Task: estimate the ML-HSE06 hybrid DFT result for C2SeO5 (I4/m).
Answer: optical dielectric constant 2.66